Formula; Symmetry; Case; Functional; Result
C11H10BrNO2S; P-1; -; ML-r2SCAN+rVV10 shifted to the HSE06 gap; estimated absorption onset energy minus bandgap 0.058 eV
CH4LiO3P; P2_1/c, #14; -; ML-GW (G0W0 from r2SCAN); estimated E_gap with SO coupling 9.09 eV
Cu20Ge20K6La9; Pmc2_1, #26; -; ML-r2SCAN; largest principal plasma frequency 3.90 eV
BeHgTe2; P-4m2, #115; evaluated at temperature T = 300 K; ML-r2SCAN+rVV10; lattice thermal conductivity at a grain size of 100 nm 1.72 W/m-K